Surrogate-model predictions

monoclinic HfO2, V_Hf defect in the first coordination shell of interstitial Ni by ML-predicted HSE06 → binding energy of the complex formed via v_Hf(-1) + Ni_i(+2) → v_Hf–Ni_i(+1) 3.6 eV
SiC [P63mc], mobile interstitial Fe in the +3 charge state, 4H by surrogate r2SCAN → migration energy 2.74 eV
fluorite CeO2, nearest-neighbor pair of iron on the cerium site and carbon at an oxygen site by estimated HSE06 → binding energy associated with C_O(-1) + Fe_Ce(-2) → C_O–Fe_Ce(-3) 0.86 eV
BN [P63/mmc], I atom at an interstitial site in the +1 charge state, hexagonal by estimated r2SCAN → migration barrier 0.18 eV
SnO [P4/nmm], migration of interstitial arsenic, tetragonal, charge +5 by ML-predicted r2SCAN → migration barrier 1.4 eV
monoclinic ZrO2, complex of a single Y atom replacing Zr and the Zn_Zr substitutional defect at nearest-neighbour separation by ML-predicted HSE06 (remark: shallow levels aren't counted) → transition level above valence band (-1/-3) 1.67 eV
wurtzite GaN, substitutional B impurity at the Ga site complexed with an interstitial vanadium atom by estimated HSE06 hybrid DFT → binding energy (B_{Ga}^0 + vanadium_{i}^+1 → (B_{Ga}-vanadium_{i})^+1, positive = bound) 1.41 eV
α-quartz SiO2, nearest-neighbour configuration of the B-on-Si substitution and Sr at a site normally held by Si by ML-estimated HSE06 → fixed-charge binding energy (q = -1) 1.89 eV
Si, interstitially diffusing I [+3], diamond-cubic by ML-r2SCAN → rate-limiting migration barrier 1.89 eV
bixbyite In2O3, Al substituting for In paired with C at an In site by estimated HSE06 (remark: shallow levels aren't counted) → transition level above valence band (+2/+1) 0.69 eV
wurtzite AlN, As_Al-Na_i complex by ML-estimated HSE06 → binding energy (positive if they attract) (As_Al(-2) + Na_i(+1) → As_Al–Na_i(-1)) 1.97 eV
zinc-blende GaAs, one Si atom in place of a host Ga atom as a nearest neighbour of P substituting for Ga by estimated HSE06 → stabilization energy of the pair in P_Ga(+2) + Si_Ga(+1) → P_Ga–Si_Ga(+3) -0.59 eV
hexagonal La2O3 [P-3m1], P on the O site paired with Zn at a La site by estimated HSE06 → charge-neutral pair binding energy 3.32 eV
wurtzite ZnO [P63mc], complex of sulfur on the oxygen site and tantalum at a zinc site by ML-HSE06 → binding energy (positive if they attract) (between neutral defects) -0.01 eV
periclase (MgO), first-neighbour pair formed by a single C interstitial and the P-on-Mg substitution by estimated HSE06 (remark: shallow levels aren't counted) → position of the -1/-2 level above the VBM 5.9 eV
rutile TiO2, Zr(i), q = +2 by ML-r2SCAN → migration enthalpy 1.6 eV
NiSi2 [Fm-3m], Ti migration by the vacancy mechanism, fluorite-type, on Si's site, paired with a vacancy of Si by ML-estimated r2SCAN → migration barrier 1.89 eV
sapphire (Al2O3), complex of substitutional Re on the Al site and a single C atom replacing Al at nearest-neighbour separation by ML-HSE06 (remark: shallow levels aren't counted) → location of ε(+1/0) above the valence band edge 4.18 eV
rutile SnO2 [P42/mnm], C atom at an interstitial site paired with a Li interstitial by surrogate HSE06 → binding energy (positive if they attract) (Fermi level at the valence band's top) -1.09 eV
YOF, Ti atom at an interstitial site, q = 0, rhombohedral by surrogate r2SCAN → activation energy for migration 1.5 eV
Si2N2O, +1 state of F in interstitial configuration, orthorhombic by surrogate HSE06 → rate-limiting migration barrier 1.68 eV
zinc-blende ZnS, P replacing a S atom next to Y at a Zn site by ML-HSE06 (remark: shallow levels aren't counted) → thermodynamic charge transition level (+1/0) from the valence band 0.37 eV
BeO [P63mc], interstitial Mo in charge state +4, wurtzite by ML-estimated HSE06 → energy barrier for diffusion (excluding formation) 2.84 eV
zinc-blende GaP [F-43m], In_Ga-Na_Ga pair by ML-estimated HSE06 (remark: shallow levels aren't counted) → transition level above valence band (0/-1) 0.26 eV